A fitted model's guesses for known or invented materials (not first-principles results)

When an amorphous Al0.9Hf0.1O1.55/SiGe gate stack is calculated with ML-r²SCAN with hybrid band edges (remark: a learned potential made the glass; this method failed a lab check), the electron barrier is 2.14 eV.
We ran an ML model of a dielectric-dependent hybrid+SOC on the BaTi0.75Hf0.25O3–BiInO3 heterointerface grown on BaZr0.5Sn0.5O3(001) (remark: this method failed a lab check) and found that its electron barrier from the first layer into the second is 0.71 eV.
We ran an ML model of the study of a defect (r²SCAN+rVV10, against HSE06's band edges) on P on Si's site in Ge2SiSe6 in C2/c (remark: further charges may be stable) and found that its defect's formation energy in mid-gap, under the growth that favours it is 0.69 eV.
When YPt3 in contact with AlGaN2(000-1) is calculated with ML-r²SCAN with HSE06 band edges (remark: this method failed a lab check), the electron barrier is 2.40 eV.